# Approximate values from a learned model for possibly hypothetical materials (not simulated directly)

Ca2ZrRu5B2 in P4/mbm | ML-DFT-r2SCAN | wavelength (dip in reflectance) 525 nm
GeP4 in P21/c | ML-DFT-r2SCAN | wavelength (dip in reflectance) 501 nm
Sr2PtGe2 in C2/m | ML-DFT-r2SCAN | wavelength (dip in reflectance) 613 nm
V3Co2Ge3PdRh3 in P-1 | ML-DFT-r2SCAN | wavelength (dip in reflectance) 526 nm
LaPdMg in Cmcm | ML-DFT-r2SCAN | wavelength (dip in reflectance) 410 nm
HfRu2IrB in P4/mmm | ML-DFT-r2SCAN | wavelength (dip in reflectance) 674 nm
Ta2Te2S in P21/m | ML-DFT-r2SCAN | wavelength (dip in reflectance) 586 nm
CuGa2Zn3 in Pn-3m | ML-DFT-r2SCAN | wavelength (dip in reflectance) 532 nm
Y5ScZn6 in Cmmm | ML-DFT-r2SCAN | wavelength (dip in reflectance) 442 nm
Y6GeSe3S2 in C2/m | ML-DFT-r2SCAN | wavelength (dip in reflectance) 619 nm
MnNi2Ir2 in C2/m | ML-DFT-r2SCAN | wavelength (dip in reflectance) 511 nm
La2Ir4InSi3 in P-4m2 | ML-DFT-r2SCAN | wavelength (dip in reflectance) 526 nm
Ti4Rh3 in R-3 | ML-DFT-r2SCAN | wavelength (dip in reflectance) 454 nm
CuSe in P4/nmm | ML-r2SCAN+rVV10 | wavelength (dip in reflectance) 449 nm
Sr2Fe4SiGe3 in P-4m2 | ML-DFT-r2SCAN | wavelength (dip in reflectance) 453 nm
Ca2Ir3Al in R-3m | ML-DFT-r2SCAN | wavelength (dip in reflectance) 588 nm
Ac6MgSc2Al2In in P21/m | ML-DFT-r2SCAN | wavelength (dip in reflectance) 551 nm
Ca6ZnGe3Au2N3 in P4/mmm | ML-DFT-r2SCAN | wavelength (dip in reflectance) 519 nm
Ca2InSn3 in Fmmm | ML-DFT-r2SCAN | wavelength (dip in reflectance) 473 nm
LaOs4In12 in Im-3 | ML-DFT-r2SCAN | wavelength (dip in reflectance) 586 nm
Ge2Se3 in P-3m1 | ML-DFT-r2SCAN | wavelength (dip in reflectance) 610 nm
La6PtRhPd2 in R3 | ML-DFT-r2SCAN | wavelength (dip in reflectance) 454 nm
HfCuGeIr4Au in P-3m1 | ML-DFT-r2SCAN | wavelength (dip in reflectance) 547 nm
Y2ScPt2 in P4/mbm | ML-DFT-r2SCAN | wavelength (dip in reflectance) 419 nm
W4MnSi2 in C2 | ML-DFT-r2SCAN | wavelength (dip in reflectance) 497 nm
Y4Cu9Al13 in P-6m2 | ML-DFT-r2SCAN | wavelength (dip in reflectance) 573 nm
LiSc3Pd2 in Fd-3m | ML-DFT-r2SCAN | wavelength (dip in reflectance) 431 nm
Pd2Co3Cu3 in C2/m | ML-DFT-r2SCAN | wavelength (dip in reflectance) 501 nm
SrCa3Pt in Pm-3m | ML-DFT-r2SCAN | wavelength (dip in reflectance) 458 nm
MgPd2ZnAl2 in P-3m1 | ML-DFT-r2SCAN | wavelength (dip in reflectance) 598 nm
Ba2Al4Zn4Ag2Sn3 in P2 | ML-DFT-r2SCAN | wavelength (dip in reflectance) 610 nm
Mg2Ru2Sn in P4/mbm | ML-DFT-r2SCAN | wavelength (dip in reflectance) 419 nm